Estimated by a model fitted to DFT

{"formula": "bixbyite Y2O3", "case": "Ti atom at an interstitial site [+3]", "xc": "ML-r2SCAN", "migration energy [eV]": 1.95}
{"formula": "monoclinic ZrO2", "case": "interstitial Cl atom and Ag substituting for Zr on neighbouring sites", "xc": "surrogate HSE06", "remark": "shallow levels aren't counted", "transition level for 0/-1 relative to the VBM [eV]": 1.54}
{"formula": "4H-SiC", "case": "Ni_i interstitial beside beryllium replacing a silicon atom", "xc": "ML-estimated HSE06", "stabilization energy of the pair in Be_Si(-1) + Ni_i(+1) → Be_Si–Ni_i(0) [eV]": 2.46}
{"formula": "wurtzite GaN", "sg": "P63mc", "case": "C_Ga substitution paired with Y substituting for Ga", "xc": "surrogate HSE06", "remark": "shallow levels aren't counted", "thermodynamic +1/0 level above the valence band [eV]": 3.04}